Machine-learned estimates follow: all values approximate what the named method would give, and none is a calculation or measurement. Some random noise has been added.

The ML-estimated HSE06 number for the interstitial trapping energy of a vacant site bordered by two B in substitutional positions in Si-I with a single palladium interstitial attached (remark: all defects neutral) is about 3.96 eV.
Density functional theory with ML-estimated HSE06 puts the complex binding energy (> 0 is attractive) for neutral defects for the (Ru_i + Au_Hf) complex in monoclinic hafnium(IV) oxide (No. 14) at 5.1 eV.
For the Pd–Li complex (Pd_i–Li_i) in β-Si3N4, the binding energy of the complex (neutral defects, > 0 is attractive) expected from ML-estimated HSE06 is 1.6 eV.
For reference, the ML-estimated r2SCAN+rVV10 relaxed work of separation (cost per unit area of detaching the film, with the impurity on the more favourable face) for Ni2Si(101) (Co2Si type) coated with Cu3Au(111), with 4.2e14 boron atoms per square centimetre at the boundary (remark: this method has passed no lab check, and failed one on pairs that react) is about 3.1 J/m^2.
We report the ML-estimated r2SCAN interfacial dopant segregation energy for an interstitial cobalt atom sitting between the Re2P film and the Si(100) surface (remark: an idealized interface) as -2.1 eV.
Method: ML-estimated r2SCAN; property: solute segregation energy (energy with the dopant at its preferred interface site less that with it in the semiconductor); structure: a single silicon atom replacing Ge at the interface of Ni3Ge on Ge(110) (remark: an idealized interface); value: -0.81 eV.
The ML-estimated r2SCAN prediction for the bulk-to-interface transfer energy (dopant energy at the best interface site minus that in the semiconductor) of the Pt/Si(110) interface with interstitial molybdenum (remark: an idealized interface) is -1.98 eV.
The interstitial-to-cluster binding energy obtained with ML-estimated HSE06 for a monovacancy with three Se substituted in its first shell in Ge after capturing one copper atom in an interstitial position (remark: all defects neutral) is 1.7 eV.
For the segregation energy (negative when the best interface site is more stable than a site inside the semiconductor) of substitutional gallium where YPt2 meets Ge(100) (remark: an idealized interface), ML-estimated r2SCAN yields -0.6 eV.
The ML-estimated r2SCAN value of the dopant segregation energy (positive if the dopant prefers the semiconductor interior to every interface site) for the nitrogen interstitial at the boundary between Si(100) and a film of BaGe (remark: an idealized interface) is -3.0 eV.
The ML-estimated r2SCAN+rVV10 number for the relaxed separation work of Ni(001) deposited over oxygen at a coverage of 0.15 ML on TiN(001) (rock salt type) (remark: this method has passed no lab check, and failed one on pairs that react) is about 2.28 J/m^2.
Modelling a film of La(001) on GaN(11-20) (wurtzite type) with aluminum at a dose of 2.6e14 cm^-2 at the interface (remark: not checked against measurements) with ML-estimated r2SCAN, one finds that the relaxed work of separation is 2.2 J/m^2.
The short answer is that the ML-estimated HSE06 complex binding energy (> 0 is attractive) for neutral defects for the Sn vacancy paired with Re replacing Sn in α-SnO (#129) is 0.8 eV.
The ML-estimated r2SCAN+rVV10 result for the relaxed work of separation (cost per unit area of detaching the film, with the impurity on the more favourable face) of Au(001) bonded to PtCoO2(01-12) (delafossite type) with sulfur impurities at 2.3e14 cm⁻² in between (remark: this method has passed no lab check, and failed one on pairs that react) is 1.47 J/m^2.
If you need the separation energy per unit area (after relaxation, impurity kept on the side that minimizes the energy) for the Pt(111)/Al2SiO5(001) (andalusite type) stack with boron at 12.3 atoms per nm² between the layers (remark: not checked against measurements), ML-estimated r2SCAN gives 1.32 J/m^2.
[ML-estimated HSE06] The capture energy (drop in energy on adding one neutral interstitial to the neutral cluster) for the dopant-decorated vacancy GaV in diamond cubic Si (Fd-3m) after capturing the sulfur interstitial is 5.6 eV.
Our ML-estimated r2SCAN estimate of the bulk-to-interface transfer energy (dopant energy at the best interface site minus that in the semiconductor) for magnesium on the Ge sublattice at the interface of Ge(100) with an overlayer of a-TiO2 (remark: an idealized interface; a learned potential made the glass) is -3.11 eV.
